Machine-learning estimates, not calculations

Calculations on VNi₃(001) (I4/mmm)/Ti₅Se₄(110) (I4/m) with surrogate r2SCAN+rVV10 yield a work of separation of 2.28 J m⁻². With surrogate r2SCAN+rVV10, we obtain for a CuAu(101) coating on B-terminated W₂B(001) (remark: this method has passed no lab check, and failed one on pairs that react) a work of separation of 3.07 J m⁻².